Surrogate-model predictions

formula  symmetry  system  theory  result
La2O3  P-3m1  +5 state of Nb_int, hexagonal  estimated HSE06  kinetic barrier to long-range diffusion 1.75 eV
AlAs  -  O_As with a neighbouring V_As in the +2 charge state, zinc-blende  surrogate r2SCAN  rate-limiting migration barrier 2.43 eV
BeO  -  Cr on interstitial sites carrying total charge +2, wurtzite  estimated HSE06  diffusion barrier 1.65 eV
Au  Fm-3m  Zn(Au) diffusing via V(Au), fcc  ML-predicted r2SCAN  migration barrier 0.59 eV
GaAs  F-43m  +3 state of the interstitial Mn atom, zinc-blende  ML-estimated HSE06  migration barrier 1 eV
fluorite-type NiSi2  -  Ag(Ni) diffusing via V(Ni)  ML-estimated r2SCAN  migration barrier 3.35 eV
HfZrO4  Pc  Au_int with charge +1, ordered ferroelectric  estimated HSE06  migration barrier 1.24 eV
zinc-blende ZnS  -  +4 state of the interstitial Ta atom  ML-predicted r2SCAN  long-range migration barrier 1.5 eV
HfO2  -  Ni in interstitial configuration in charge state +1, monoclinic  estimated HSE06  long-range migration barrier 2.6 eV
Ge  Fd-3m  interstitial C in the -1 charge state, diamond-cubic  surrogate r2SCAN  migration barrier 0.47 eV
Al2O3  -  Si in interstitial configuration in the +2 charge state, θ-phase  ML-r2SCAN  migration enthalpy 0.86 eV
Y2O3  Ia-3  substitutional P on the O sublattice diffusing with a O vacancy with charge +3, bixbyite  estimated r2SCAN  diffusion barrier 1.75 eV
SnO2  P42/mnm  migration of interstitial K, rutile, charge +1  estimated HSE06  kinetic barrier to long-range diffusion 0.3 eV
BAs  F-43m  vacancy-assisted Ta on B sites (with V_B) carrying total charge +2, zinc-blende  ML-predicted r2SCAN  activation energy for migration 3.98 eV
Sc2O3  Ia-3  vanadium migration by the interstitial mechanism, bixbyite, charge +3  ML-predicted r2SCAN  migration barrier 1.9 eV
wurtzite ZnO  -  O-site Te with an adjacent O vacancy in the 0 charge state  ML-estimated r2SCAN  migration barrier 2.79 eV
SnO  -  interstitial Zr atoms with charge +4, tetragonal  ML-predicted r2SCAN  migration barrier 1.25 eV
ZnTe  F-43m  Co migration by the interstitial mechanism, zinc-blende, charge +1  ML-r2SCAN  migration barrier 0.46 eV
wurtzite AlN  -  vacancy-assisted Ga on N sites (with V_N) carrying total charge -1  surrogate HSE06  rate-limiting migration barrier 4.74 eV
CdTe  F-43m  S migration by the interstitial mechanism, zinc-blende, charge 0  ML-predicted HSE06  activation energy for migration 0.65 eV
ZrN  -  P on N moving with a neighbouring V_N, rock-salt  estimated r2SCAN  energy barrier for diffusion (excluding formation) 4.06 eV
zinc-blende ZnSe  -  Fe interstitial in charge state +1  ML-predicted r2SCAN  long-range migration barrier 0.38 eV
LaAlO3  R-3c  interstitial germanium diffusion, rhombohedral, charge +4  ML-predicted HSE06  migration barrier 2.16 eV
SiC  -  +4 state of Mo_int, 3C  ML-r2SCAN  migration barrier 3.24 eV
hafnon, HfSiO4  -  interstitially diffusing Fe carrying total charge +1  ML-predicted r2SCAN  migration energy 0.5 eV
silicon  -  Cr in interstitial configuration in charge state +2  estimated r2SCAN  hopping barrier for long-range diffusion 0.9 eV
diamond-cubic C  -  interstitial vanadium diffusion, charge state +3  ML-HSE06  migration barrier 2.68 eV
LiTaO3  R3c  As_O bound to a nearest-neighbour O vacancy in the -1 charge state, rhombohedral  estimated r2SCAN  migration enthalpy 3.53 eV
CaF2  -  -1 state of I_F bound to a nearest-neighbour F vacancy, fluorite-type  surrogate HSE06  energy barrier for diffusion (excluding formation) 3 eV
zinc-blende InP  -  diffusing Cd interstitials with charge +2  ML-HSE06  activation energy for migration 0.79 eV
bulk hexagonal BN  -  diffusing Re interstitials in the 0 charge state  ML-predicted r2SCAN  diffusion barrier 0.56 eV
YF3  Pnma  S_i in the 0 charge state, orthorhombic  estimated r2SCAN  rate-limiting migration barrier 0.65 eV